Estimates, from a fitted model

Columns: ML-estimated band gap [eV]; ML-estimated highest phonon frequency [meV]; ML-estimated bulk modulus B [gigapascals]; ML-estimated heat of formation [eV/at.]; ML-estimated α_L [10⁻⁶/K]
RbLaHgSe3: 2.47 26.0 27 -1.4 18.5
V2CuBiSe5.99S0.01: 0.42 40.9 45 -0.56 13.4
Cd0.29Zn0.71O: 2.66 70.0 130 -1.6 4.1
CaGa0.6Fe1.4O4: 1.98 88.6 150 -2.3 9.7
SnS1.99Se0.01: 2.20 42.4 30 -0.53 11.3
CuSbPbS1.9Se1.1: 1.06 38.6 36 -0.37 13.3
Fe1.969P0.0168As0.0019O3 (R-3c): 2.20 80.8 210 -1.7 9.9
Cs3Cr2O4: 2.03 82.4 37 -1.9 18.7
Ca2YPO6: 6.33 121 130 -3.4 9.8
GePbS2 (Pnma): 1.32 40.9 40 -0.47 13.6
Pb0.98Ag0.02Se (Fm-3m): 0.25 5.15 51 -0.49 19.5
Fe1.2Ga0.8Mo3O8 (P63mc): 1.07 98.6 170 -2.0 7.2
Ba2FeNiS4: 0.70 46.5 49 -1.5 15.2
Ca2FePO6: 2.31 123 150 -2.8 9.3
Ce8O25P2Sb4: 3.01 116 120 -3.1 9.2
Hg(SbTe2)2: 0.37 19.2 35 -0.14 18.7
Li0.33Zn0.5Ge1.67Ga0.5N3: 3.31 105 150 -0.47 5.5
Yb2.85In0.15Sb5O12: 2.53 90.9 59 -2.3 9.1
InAs0.08P0.92: 1.27 40.3 67 -0.35 4.8
La0.96B0.04ScO3: 5.88 88.6 170 -3.9 8.9
SrZnSnS4: 2.86 48.2 38 -1.2 12.7
EuYP2O8: 3.73 135 130 -3.3 6.2
Dy2Tm2P2O11: 6.63 135 140 -3.6 7.6
Cs0.2Na0.8I: 5.38 16.6 14 -1.5 45.4
CaNaI3O9: 4.29 98.1 35 -1.1 27.9
Ba1.4Zn0.6PN3: 3.42 127 110 -1.0 10.8
SnTeI: 1.36 23.0 19 -0.30 22.9
CsNbWS6 (Fd-3m): 1.59 65.8 21 -0.9 21.2
Sr3GeIn1.6Sb0.4Se8: 2.12 35.2 40 -1.3 12.9
CuCS0.94O0.06NI0.01: 3.78 279 36 0.14 14.9
Tb3CeSiS8: 2.11 62.2 73 -2.1 10.9
RbP0.8Ta0.2Se6: 1.90 55.0 15 -0.47 26.7